Surrogate-model predictions

Within ML-HSE, a complex of a chlorine dopant on an oxygen site and a calcium dopant on a zinc site in zinc(II) oxide is found to have an E_bind (> 0 is attractive) for Ca_Zn^0 + Cl_O^+ ⇌ (Ca_Zn–Cl_O)^+ of -0.08 eV.